| Crystal | Symmetry | Functional | Estimated band gap [eV] |
|---|---|---|---|
| tetragonal Mg$_{12}$Zn$_3$RhSe$_{16}$ | P4mm, no. 99 | ML-r2SCAN+rVV10 | 0.75 |
| orthorhombic Ba$_3$Bi$_4$As$_2$S$_{12}$ | Pca2$_1$, no. 29 | ML-r2SCAN+rVV10 | 1.47 |
| orthorhombic Ba$_2$TiSiN$_4$ | Pca2$_1$, no. 29 | ML-r²SCAN | 2.51 |
| Ba2Y4Ca5 | C2/m | ML-r²SCAN | 0.00 |
| Hf2OSe2 | R-3m | ML-r²SCAN | 0.00 |
| monoclinic TaNbSi$_2$N$_6$ | P2$_1$/c, no. 14 | ML-r²SCAN | 1.48 |
| tetragonal TlCaLaCuO$_5$ | P4mm, no. 99 | ML-r²SCAN | 0.10 |
| orthorhombic Y$_{12}$Te$_6$AsAuSe$_4$ | Cmmm, no. 65 | ML-r2SCAN+rVV10 | 0.00 |
| hexagonal La$_2$Pd$_6$Si$_3$ | P$\bar{6}$2m, no. 189 | ML-PBEsol | 0.00 |
| BaCuSi3O8 | P-1 | ML-r²SCAN | 1.92 |
| monoclinic La$_3$In$_2$Ag$_6$Sn$_8$ | C2/m, no. 12 | ML-r²SCAN | 0.00 |
| tetragonal AlCo$_3$Ni$_{12}$ | P4/mmm, no. 123 | ML-r²SCAN | 0.00 |